Machine-learning estimates, not calculations

ML-estimated r²SCAN gives Co migration by the interstitial mechanism in SiC (P63mc) (4H, charge +1) a migration barrier of 2.24 eV.